# Output of a DFT surrogate for real and hypothetical materials

[ML-r²SCAN] Mg2Pd2In (R-3m), (0001) slab: surface energy γ = 1.0 J m⁻²
[ML-HSE06] HfMoO5 (C2/c) (remark: without LO-TO splitting): highest-frequency Γ mode without LO–TO splitting = 1014 cm⁻¹
[ML-HSE06] Ga2Al2As2O9 (Pbam), Mg on Al's site (remark: further charges may be stable): (0/-) CTL above the VBM = 0.7 eV
[ML-r2SCAN and HSE06] Li3CaSbO5 (P-1): low-frequency dielectric constant = 13
[ML-r2SCAN+D3] amorphous Ge–Sb–Te–Se (15 at.% Ge, 14 at.% Sb, 28 at.% Te and 43 at.% Se) (remark: a learned potential made the glass): estimated bandgap energy with band tails omitted = 1.3 eV
[ML-r²SCAN] TaMn3 (I4/mmm): ħω_p = 2.9 eV
[ML-HSE06] PtIn6Ge2O9 (Fm-3m), Sr on O's site (remark: further charges may be stable): (+/0) CTL above the VBM = 2.2 eV
[ML-r2SCAN+rVV10] Ba5SiO4I6 (C2/c), (0 0 1) slab, from the bulk band edges: ionisation energy = 5.7 eV